Surrogate-model predictions

formula, symmetry, system, functional, remark, result
monoclinic ZrO2, -, B_Zr-La_Zr associate, estimated HSE06, shallow levels aren't counted, transition level above valence band (0/-1) 1.48 eV
ordered Hf0.5Zr0.5O2, "Pc, monoclinic", "Al_Zr-v_Zr associate, ordered alloy", ML-estimated HSE06, shallow levels aren't counted, transition level above valence band (-3/-5) 2.22 eV
monoclinic HfO2, -, Fe_Hf-Na_Hf associate, ML-predicted HSE06, shallow levels aren't counted, transition level above valence band (+1/0) 0.55 eV
α-Al2O3, R-3c, Re on Al's site next to Se on O's site, ML-estimated HSE06, shallow levels aren't counted, transition level above valence band (+5/+4) 0.1 eV